Estimates, from a fitted model

For each compound: ML-estimated band gap E_g [eV]; ML-estimated Knoop hardness [GPa]; ML-estimated formation enthalpy [eV/atom]; ML-estimated modulus of compression [GPa]; ML-estimated heat conductivity [W/(cm K)]
HgFe₂Se₃O: 0.78, 1.6, -0.54, 34, 0.0153
Ag₂EuSiS₄: 2.27, 2.0, -1.05, 51, 0.0067
MnSmCsSe₄: 1.00, 1.7, -1.38, 25, 0.0083
Ti₅Tl₀.₉₅Ge₀.₀₅Se₈: 0.07, 3.4, -1.18, 59, 0.0092
Zn₂.₅₁Cd₀.₄₉P₂: 1.17, 3.5, -0.32, 71, 0.0227
B0.98Ga0.02N: 5.89, 40, -1.31, 250, 1.30
Al₀.₂₅In₀.₇₅As: 0.95, 4.3, -0.37, 63, 0.071
Ba2MoS5: 2.02, 2.2, -1.53, 35, 0.0114